Estimates, from a fitted model

compound | ML-estimated lattice constant a [Angstrom]
CeNi2Sn (#141) | 5.347
Y2Ge2Te2Se3 (#166) | 4.282
Cu3Sb0.79Sn0.21S4 (#121) | 5.598
Mn3Co0.85O0.15N0.75 (#221) | 3.873
Ba2CeTaO6 (#225) | 7.90
RbAl3Se2Cl6O6 (#186) | 7.58
Mn3Cu0.6Co0.4N0.88 (#221) | 3.898
La2SiN2O2 (#164) | 5.865
Sb2Te8O4 (#148) | 8.91
Bi0.77Sb0.23 (#166) | 4.621
LaCeRu2 (#225) | 6.231
F2Hg3I0.06S1.94 (I213) | 8.97
SmIrO (#216) | 6.079
NdGaPd4 (#191) | 5.266
Sr2Ge3(AsO)2 (I4/mmm) | 4.621
Na0.96Cs0.04BMn3 (#191) | 4.807
Ga5Fe3 (#140) | 7.27
K2OsF4O2 (#139) | 6.42
ordered K0.5Na0.5NiF3 (#221) | 4.698
Bi0.07PdTe0.93 (#194) | 5.537
spinel MgS4Tm2 | 10.96
Ru0.7Ir0.3Se2 (#205) | 6.183
Pr7Al7N6 (#127) | 4.395
InBr3O9 (R-3) | 8.94
SmFe10.35Mo1.65 (#139) | 8.63
K3Tb0.92La0.08Br6 (#225) | 11.43
EuVS3 (P63/mmc) | 6.46
Sr2AlFeO5 (#194) | 4.699
ErWPt2 (#225) | 6.054
LiOs2H7Ru (#194) | 4.588
magnesium hexafluorostannate (#148) | 5.296
Sr0.06Ca0.94PtB0.97O0.94 (P4/nmm) | 4.270